Rough figures, taken from calculations and perturbed at random

According to approximate r²SCAN, interstitial Al (Al_i) diffusion in bixbyite Y2O3 (triply positive) has a migration energy (Em) for three-dimensional transport of 1.78 eV.
At the approximate r²SCAN level, Pt migration by the interstitial mechanism in TiO2 (P42/mnm) (rutile, charge +2) shows a ΔEm ([0 0 1] direction) of 0.71 eV.
At the approximate r²SCAN level, W migration by the interstitial mechanism in YOF (R-3m) (rhombohedral, charge +2) (remark: In r2SCAN the search met a form with two or more host atoms on other elements' sites, 3.1 eV under the path's top) shows a migration energy in the (0 0 1) plane of 4.44 eV.
According to approximate r²SCAN, interstitial Mn (Mn_i) diffusion in monoclinic HfO2 (triply positive, unpaired electrons: 4) has a migration energy in the (1 0 0) plane of 3.07 eV.
According to approximate HSE06, C migration by the vacancy mechanism in GeO2 (P3121) (α-quartz, on O's site, paired with a vacancy of O, charge 0, unpaired electrons: 2) has a migration energy (Em) for three-dimensional transport of 2.98 eV.
At the approximate r²SCAN level, interstitial Ag (Ag_i) diffusion in diamond-cubic Ge (singly positive) shows a migration energy (Em) for three-dimensional transport of 0.87 eV.
At the approximate r²SCAN level, interstitial Mn (Mn_i) diffusion in bixbyite In2O3 (doubly positive, unpaired electrons: 5) shows a migration energy (Em) for three-dimensional transport of 1.17 eV.
At the approximate HSE06 level, interstitial vanadium diffusion in α-quartz SiO2 (doubly positive, unpaired electrons: 3) shows a ΔEm ([0 0 1] direction) of 0.78 eV.
At the approximate r²SCAN level, diffusion of the Zn_Ti-V_Ti complex in C54 TiSi2 shows a ΔEm ([1 0 -1] direction) of 3.73 eV.
According to approximate r²SCAN, interstitial B (B_i) diffusion in zinc-blende InP (triply positive) (remark: The lowest form's or the saddle's largest moves, in the smaller cell and then in HSE06, add up to over 0.8 Å, so HSE06's value is less sure) has a migration energy (Em) for three-dimensional transport of 0.98 eV.
At the approximate HSE06 level, interstitial S (S_i) diffusion in corundum Al2O3 (doubly positive) shows a migration energy (Em) for three-dimensional transport of 2.42 eV.
At the approximate HSE06 level, interstitial Ca (Ca_i) diffusion in zinc-blende ZnS (doubly positive) shows a migration energy (Em) for three-dimensional transport of 0.79 eV.
According to approximate HSE06, interstitial B (B_i) diffusion in diamond-cubic Si (singly positive) has a migration energy (Em) for three-dimensional transport of 0.68 eV.
According to approximate r²SCAN, interstitial In (In_i) diffusion in orthorhombic Si2N2O (singly positive) has a ΔEm ([0 0 1] direction) of 0.54 eV.
At the approximate HSE06 level, interstitial Cr (Cr_i) diffusion in 4H-SiC (net charge 0) (remark: At the highest saddle the closed shell isn't the lowest electronic state; If the spin changes on the way, to 2 unpaired electrons, the barrier in r2SCAN in the smaller cell could be as low as 3.01 eV; If the spin changes on the way, to 4 unpaired electrons, the barrier in r2SCAN could be as low as 2.60 eV; If the spin changes on the way, to 4 unpaired electrons, the barrier in HSE06 could be as low as 2.50 eV) shows a migration energy in the (0 0 1) plane of 3.24 eV.
At the approximate r²SCAN level, interstitial Au (Au_i) diffusion in zinc-blende CdTe (singly positive) shows a migration energy (Em) for three-dimensional transport of 0.05 eV.
According to approximate r²SCAN, interstitial Hf (Hf_i) diffusion in bulk 2H-WS2 (net charge 0) (remark: In r2SCAN a form with the displaced host atom further from the guest, or the host further rearranged, lies up to 0.2 eV below the lowest compact form; If the spin changes on the way, to 2 unpaired electrons, the barrier in r2SCAN could be as low as 0.64 eV; If the spin changes on the way, to 2 unpaired electrons, the barrier in HSE06 could be as low as 0.69 eV) has a migration energy in the (0 0 1) plane of 0.41 eV.
According to approximate r²SCAN, interstitial Pt (Pt_i) diffusion in fluorite-type CaF2 (doubly positive) has a migration energy (Em) for three-dimensional transport of 1.66 eV.
At the approximate r²SCAN level, Na migration by the interstitial mechanism in InGaAs2 (P-4m2) (ordered zinc-blende, charge +1) shows a migration energy in the (0 0 1) plane of 0.55 eV.
At the approximate HSE06 level, interstitial Ag (Ag_i) diffusion in zinc-blende AlAs (singly positive) shows a migration energy (Em) for three-dimensional transport of 0.18 eV.
According to approximate r²SCAN, interstitial Cu (Cu_i) diffusion in orthorhombic YF3 (singly positive) has a ΔEm ([0 1 0] direction) of 0.58 eV.
At the approximate HSE06 level, interstitial K (K_i) diffusion in β-Si3N4 (singly positive) shows a ΔEm ([0 0 1] direction) of 0.47 eV.
At the approximate r²SCAN level, Cu migration by the interstitial mechanism in SrTiO3 (I4/mcm) (tetragonal, charge +2, unpaired electrons: 1) shows a migration energy (Em) for three-dimensional transport of 1.53 eV.
According to approximate r²SCAN, interstitial Ta (Ta_i) diffusion in zinc-blende GaP (net charge 0, unpaired electrons: 1) (remark: The search reached its limit of time before it had tried every likely hop, so a lower path is likelier than usual; If the spin changes on the way, to 3 unpaired electrons, the barrier in r2SCAN could be as low as 1.66 eV; If the spin changes on the way, to 3 unpaired electrons, the barrier in HSE06 could be as low as 1.70 eV) has a migration energy (Em) for three-dimensional transport of 1.73 eV.